Estimated by a model fitted to DFT

When a substitutional Pd dopant complexed with a substitutional B dopant (PdSi–BSi) in diamond cubic silicon is calculated with ML-estimated hybrid DFT (HSE06), the E<sub>bind</sub> (positive if bound) for B<sub>Si</sub>′ + Pd<sub>Si</sub><sup>×</sup> → (B<sub>Si</sub>–Pd<sub>Si</sub>)′ is 0.1 eV.
When an Y dopant on a Zr site complexed with a Mg dopant on a Zr site (YZr–MgZr) in monoclinic zirconia [No. 14] is calculated with ML-estimated hybrid DFT (HSE06), the E<sub>bind</sub> (positive if bound) for Mg<sub>Zr</sub><sup>•</sup> + Y<sub>Zr</sub>′ → (Mg<sub>Zr</sub>–Y<sub>Zr</sub>)<sup>×</sup> is 0.76 eV.
We ran ML-hybrid DFT (HSE06) on interstitial Na complexed with an As dopant on a Si site (Na<sub>i</sub>–As<sub>Si</sub>) in 4H-silicon carbide and found that its E<sub>bind</sub> (positive if bound) for As<sub>Si</sub><sup>•</sup> + Na<sub>i</sub><sup>•</sup> → (As<sub>Si</sub>–Na<sub>i</sub>)<sup>••</sup> is -0.45 eV.
We ran ML-predicted hybrid DFT (HSE06) on interstitial Cl complexed with a S dopant on an O site (Cl<sub>i</sub>–S<sub>O</sub>) in theta-alumina and found that its E<sub>bind</sub> (positive if bound) for S<sub>O</sub><sup>×</sup> + Cl<sub>i</sub>′ → (S<sub>O</sub>–Cl<sub>i</sub>)′ is 0.47 eV.
We ran ML-predicted hybrid DFT (HSE06) on interstitial H complexed with a C dopant on an Al site (H<sub>i</sub>–C<sub>Al</sub>) in wurtzite aluminum nitride [No. 186] and found that its E<sub>bind</sub> (positive if bound) for C<sub>Al</sub>′′′ + H<sub>i</sub>′ → (C<sub>Al</sub>–H<sub>i</sub>)′′′′ is 0.73 eV.
We ran ML-estimated hybrid DFT (HSE06) on interstitial Li complexed with a W dopant on a Ga site (Li<sub>i</sub>–W<sub>Ga</sub>) in alpha-gallium nitride and found that its E<sub>bind</sub> (positive if bound) for W<sub>Ga</sub><sup>×</sup> + Li<sub>i</sub><sup>•</sup> → (W<sub>Ga</sub>–Li<sub>i</sub>)<sup>•</sup> is 0.27 eV.
When In on La's site next to Ti on La's site in hexagonal La2O3 [P-3m1] is calculated with ML-estimated hybrid DFT (HSE06), the E<sub>bind</sub> (positive if bound) for In<sub>La</sub><sup>•</sup> + Ti<sub>La</sub><sup>•</sup> → (In<sub>La</sub>–Ti<sub>La</sub>)<sup>••</sup> is 0.22 eV.
We ran ML-predicted hybrid DFT (HSE06) on interstitial Ni complexed with an Y dopant on a Hf site (Ni<sub>i</sub>–Y<sub>Hf</sub>) in monoclinic hafnium oxide [No. 14] and found that its E<sub>bind</sub> (positive if bound) for neutral defects is 3.3 eV.
When Si on N's site next to interstitial Co in BN [F-43m] is calculated with surrogate hybrid DFT (HSE06), the E<sub>bind</sub> (positive if bound) for Si<sub>N</sub><sup>•</sup> + Co<sub>i</sub><sup>••</sup> → (Si<sub>N</sub>–Co<sub>i</sub>)<sup>•••</sup> is 0.13 eV.
When Be on Ga's site next to Mg on Ga's site in zinc-blende GaP [F-43m] is calculated with ML-estimated hybrid DFT (HSE06), the E<sub>bind</sub> (positive if bound) for Be<sub>Ga</sub>′ + Mg<sub>Ga</sub>′ → (Be<sub>Ga</sub>–Mg<sub>Ga</sub>)′′ is -0.32 eV.
We ran ML-predicted hybrid DFT (HSE06) on Zn on Ga's site next to interstitial F in zinc-blende GaAs [F-43m] and found that its E<sub>bind</sub> (positive if bound) for Zn<sub>Ga</sub>′ + F<sub>i</sub>′ → (Zn<sub>Ga</sub>–F<sub>i</sub>)′′ is -0.35 eV.
We ran ML-predicted hybrid DFT (HSE06) on a Sr dopant on a Ga site complexed with a N dopant on an O site (SrGa–NO) in beta-gallium oxide and found that its E<sub>bind</sub> (positive if bound) for N<sub>O</sub><sup>••••</sup> + Sr<sub>Ga</sub>′ → (N<sub>O</sub>–Sr<sub>Ga</sub>)<sup>•••</sup> is 1.8 eV.
When a Ca vacancy complexed with a K dopant on a Ca site (VCa–KCa) in fluorite calcium fluoride is calculated with ML-predicted hybrid DFT (HSE06), the E<sub>bind</sub> (positive if bound) for K<sub>Ca</sub>′ + V<sub>Ca</sub>′ → (K<sub>Ca</sub>–V<sub>Ca</sub>)′′ is 0.32 eV.
We ran surrogate hybrid DFT (HSE06) on a S dopant on an O site complexed with a C dopant on an In site (SO–CIn) in bixbyite indium oxide [No. 206] and found that its E<sub>bind</sub> (positive if bound) for Fermi level at the host's own trapped hole's level is 0.67 eV.
When Hf on Sn's site next to interstitial N in α-SnO [P4/nmm] is calculated with estimated hybrid DFT (HSE06), the E<sub>bind</sub> (positive if bound) for Hf<sub>Sn</sub><sup>×</sup> + N<sub>i</sub>′ → (Hf<sub>Sn</sub>–N<sub>i</sub>)′ is 0.41 eV.
We ran ML-predicted hybrid DFT (HSE06) on interstitial Fe complexed with a N dopant on an O site (Fe<sub>i</sub>–N<sub>O</sub>) in hexagonal germanium dioxide and found that its E<sub>bind</sub> (positive if bound) for neutral defects is 1.89 eV.